Approximate values: calculated results with some random noise added.

According to approximate HSE06, the association energy (energy released on pairing) for neutral pair from neutral constituents for a Sc–Ca defect pair (Sc(Zr)–Ca(Zr)) in monoclinic ZrO2 (remark: the host may rearrange around Ca_Zr–Sc_Zr(0); the host may rearrange around Ca_Zr(0)) equals 0.5 eV.
Going by approximate HSE06 + SOC, the conduction band offset (Al0.9375Ga0.0625Sb relative to In0.25Al0.75Sb) for InxAl1−xSb (x = 0.25)/AlxGa1−xSb (x = 0.9375), strained to GaSb (001) should be about -0.2 eV.
Density functional theory with approximate HSE06 puts the 3D migration barrier for N migration by the vacancy mechanism in Y3Al5O12 (Ia-3d, garnet, on O's site, paired with a vacancy of O, charge +1) at about 1.39 eV.
[approximate r2SCAN] The 3D migration barrier for K migration by the interstitial mechanism in CaF2 (Fm-3m, fluorite-type, charge +1) is about 2.26 eV.
Our approximate LDA (VASP, on a learned potential's structure) estimate of the average segregation energy per defect for the O-doped Σ13(510) Mo grain boundary (interstitial positions 1 and 2 both occupied) is about -2.45 eV.
For the energy change on segregation from the bulk for Ga for Si in plane 3 (site 1, with 1 Ge and 3 Si as neighbours) at a contact of amorphous Ti0.33(Si,Ge)0.67 on Si0.5Ge0.5, sample 3, the approximate HSE06 + SOC value is 0.0 eV.
According to approximate HSE06, the 3D migration barrier for diffusion of interstitial Ar in SiGe (#216, ordered zinc-blende, neutral) equals about 1.1 eV.
The table lists the approximate PBE0 triple acceptor level (-2/-3) above Ev for a vacancy–Be defect pair (Va(Al)–Be(Al)) in aluminum nitride AlN (remark: Be_Al–v_Al can rearrange into a lower defect) as about 2.90 eV.
System: a Σ5(310) cobalt grain boundary with co-segregated interstitial sulfur (site 1) and interstitial boron (site 3); functional: approximate r2SCAN (Ansatz); average segregation energy per defect: -1.9 eV.
In this work, the highest solute-jump saddle-point energy Esp for vacancy-assisted diffusion of substitutional C on O sites in titanium oxide TiO2 (#141, anatase, neutral) at the approximate HSE06 level is about 0.92 eV.
In approximate HSE06, the metastable double acceptor level (-1/-2) below Ec associated with a Lu–In defect pair (Lu(Hf)–In(Hf)) in monoclinic HfO2 (#14) is about 4.54 eV.
Evaluating the association energy (energy released on pairing) for Si(Al)⁺¹ + Zr(Al)⁻¹ + e⁻ -> (Si(Al)-Zr(Al))⁻¹ for a Zr–Si defect pair (Zr(Al)–Si(Al)) in aluminum nitride AlN (remark: the host may rearrange around Si_Al–Zr_Al(-1)) with approximate HSE06 gives 1.26 eV.
The approximate r2SCAN (VASP, on a learned potential's structure, cutoff ev: 450, mesh ang: 32) number for the average segregation energy per defect of a Σ19(116) grain boundary in Cu with O in hole 2 and C in hole 3 and S for its roomy atom is -0.39 eV.
For the energy change on segregation from the bulk for Se substituting for Ge in the amorphous layer at the Ti0.50(Si,Ge)0.50/Si0.5Ge0.5 interface (site 1, coordinated by 3 Ti, 1 Ge and 3 Si, sample 21), the approximate r2SCAN (VASP, relaxed) value is about -1.98 eV.
